Estimates for ideal, clean interfaces

With ML-predicted r²SCAN+rVV10, we obtain for silicon carbide (110) (F-43m) deposited on hexagonal BaAgP(10-10) a work of separation of 1.32 J/m².
With ML-predicted r²SCAN+rVV10, we obtain for cubic trivanadium silicide (110) deposited on tetragonal zinc fluoride (110) (remark: this method failed a lab check: work of separation) a work of separation of 1.9 J/m².